Machine-learning estimates, not calculations

At the estimated r2SCAN level, Se migration by the interstitial mechanism in HfO2 in Pca21 (polar orthorhombic, charge +4) shows a kinetic barrier to long-range diffusion of 2.05 eV.
According to estimated r2SCAN, As(i) in the +5 charge state in rock-salt MgO has an activation energy for migration of 3.2 eV.
At the ML-predicted HSE06 level, argon migration by the interstitial mechanism in LiTaO3 in R3c (rhombohedral, charge 0) shows a kinetic barrier to long-range diffusion of 0.92 eV.
At the ML-estimated HSE06 level, S migration by the vacancy mechanism in ZrSiO4 in I41/amd (zircon-type, on O's site, paired with a vacancy of O, charge -2) shows an energy barrier for diffusion (excluding formation) of 4.35 eV.
According to ML-predicted HSE06, Fe on the C site paired with a C vacancy in charge state -1 in SiC (4H) has an activation energy for migration of 3.84 eV.
At the estimated r2SCAN level, the interstitial N atom carrying total charge -2 in zinc-blende AlAs shows an activation energy for migration of 1.56 eV.
At the ML-estimated HSE06 level, the Ga_O–V_O complex in the +1 charge state in quartz-type GeO2 shows a migration barrier of 3.07 eV.
At the estimated r2SCAN level, Mo_Zn + V_Zn complex in charge state 0 in ZnSe in F-43m (zinc-blende) shows a hopping barrier for long-range diffusion of 1.81 eV.
At the ML-estimated HSE06 level, vacancy-assisted Hf on Ca sites (with V_Ca) with charge -2 in CaF2 in Fm-3m (fluorite-type) shows a migration barrier of 2.51 eV.
According to ML-predicted r2SCAN, Pd atom at an interstitial site [+2] in In0.5Ga0.5As, with In and Ga in alternate (001) planes (the real alloy is mostly random) has a kinetic barrier to long-range diffusion of 0.54 eV.
At the ML-estimated r2SCAN level, Ta hopping via vacancies in TiC in Fm-3m (rock-salt, on Ti's site, paired with a vacancy of Ti) shows an activation energy for migration of 5.67 eV.
At the ML-predicted r2SCAN level, vanadium diffusing interstitially in zinc-blende GaP (+1 charge state) shows a migration barrier of 0.99 eV.
According to ML-HSE06, S atom at an interstitial site in the +2 charge state in zinc-blende ZnTe has a migration enthalpy of 0.79 eV.
According to ML-estimated r2SCAN, Be interstitial carrying total charge +2 in C (diamond-cubic) has a long-range migration barrier of 0.86 eV.
According to ML-estimated r2SCAN, vacancy-mediated Cl_Ti (V_Ti partner) in rock-salt TiN has a migration barrier of 3.9 eV.
According to ML-estimated r2SCAN, Zr interstitial in the +2 charge state in La2O3 (hexagonal) has a migration barrier of 1.86 eV.
According to ML-r2SCAN, Sr_Y + V_Y complex [-4] in YOF in R-3m (rhombohedral) has a diffusion barrier of 2.94 eV.
According to ML-predicted HSE06, Se on O moving with a neighbouring V_O with charge 0 in TiO2 (anatase) has a hopping barrier for long-range diffusion of 2.9 eV.
According to ML-estimated HSE06, I substituting S and migrating via a S vacancy in the +1 charge state in ZnS (zinc-blende) has a kinetic barrier to long-range diffusion of 2.81 eV.
At the ML-predicted r2SCAN level, Ga_O bound to a nearest-neighbour O vacancy in charge state +1 in BeO (wurtzite) shows a diffusion barrier of 4.47 eV.
At the surrogate HSE06 level, interstitial Br atoms in charge state +3 in Al2O3 (θ-phase) shows a migration enthalpy of 1.02 eV.
According to estimated HSE06, interstitial Ba diffusion in SnO2 in P42/mnm (rutile, charge +2) has an activation energy for migration of 1.37 eV.
According to ML-estimated r2SCAN, interstitial silicon diffusion in Cu2O in Pn-3m (cuprite, charge 0) has a migration barrier of 0.65 eV.
According to estimated r2SCAN, Mo_int in the +2 charge state in InP (zinc-blende) has a migration energy of 1.12 eV.